Estimated by a model fitted to DFT

| Crystal | Space group | Case | Functional | Remark | Result |
|---|---|---|---|---|---|
| rhombohedral perovskite LaAlO3 | - | first-neighbour pair formed by the C_i defect and one In atom in place of a host Al atom | ML-HSE06 | - | association energy for In_Al(0) + C_i(+1) → In_Al–C_i(+1) 0.11 eV |
| C | Fd-3m | C monovacancy next to N at an interstitial site | ML-predicted HSE06 | - | binding energy (positive if they attract) (v_C(-1) + N_i(-1) → v_C–N_i(-2)) 4.83 eV |
| HfSiO4 | I41/amd | lanthanum in place of one hafnium atom next to sodium on the silicon site | estimated HSE06 | shallow levels aren't counted | ε(+1/0) above the valence band maximum 0.7 eV |
| 3C-SiC | - | complex of a chlorine atom occupying a carbon site and a silicon vacancy | ML-estimated HSE06 | - | E_B (neutral) 5.89 eV |
| Hf0.5Zr0.5O2 in hafnia's polar orthorhombic form, with Hf and Zr in alternate (001) planes | - | single H interstitial as a nearest neighbour of Be substituting for Hf | ML-predicted HSE06 | - | neutral binding energy 5.11 eV |
| m-ZrO2 | - | complex of S at a site normally held by O and substitutional Ca on the Zr site at nearest-neighbour separation | surrogate HSE06 | - | binding energy evaluated at mid-gap 0.33 eV |
| β-Si3N4 | P63/m | O on N's site next to interstitial K | surrogate HSE06 | shallow levels aren't counted | location of ε(0/-2) above the valence band edge 4.43 eV |
| h-BN | P63/mmc | single Hf atom replacing B as a nearest neighbour of Be at a site normally held by B | ML-predicted HSE06 | - | energy gain upon Be_B(-1) + Hf_B(+1) → Be_B–Hf_B(0) 1.21 eV |
| hexagonal La2O3 | - | single Zr atom replacing La and one F atom in an interstitial position side by side | ML-estimated HSE06 | - | fixed-charge binding energy for Zr_La(+1) + F_i(0) → Zr_La–F_i(+1) 0.39 eV |
| YF3 | - | -1 state of Br(i), orthorhombic | ML-predicted r2SCAN | - | migration energy 0.88 eV |
| zircon, ZrSiO4 | - | Si_Zr substitutional defect in the first coordination shell of one Cr atom in an interstitial position | ML-HSE06 | - | binding energy (positive if they attract) (between neutral defects) 2.41 eV |
| θ-Al2O3 | - | chlorine substituting for oxygen beside a boron atom occupying an aluminum site | ML-HSE06 | - | binding energy, neutral complex from neutral partners 1.36 eV |